Machine-learning estimates, not calculations

When Si substituting for N next to a Fe interstitial in w-AlN is calculated with ML-estimated HSE06 (remark: shallow levels aren't counted), the thermodynamic charge transition level (0/-1) from the valence band is 4.3 eV.